Machine-learning estimates, not calculations

Calculations on AlGaN2 (100) [wurtzite (11-20)]/ScTaO4 (110) with ML-r2SCAN+rVV10 yield a work of interfacial separation of 1.5 J/m^2.